Compound  Symmetry  Functional  Root mean square (RMS) electron velocity on the Fermi surface [×10⁵ m/s]
HfZrCuZn  P4mm  ML-r²SCAN  2.96
YTaAlCuSb  R3m  ML-r²SCAN  3.92
HfFe8Sb2  Immm  ML-r²SCAN  3.08
ordered HfMg0.25Zn0.75  Pmm2  ML-r²SCAN  3.68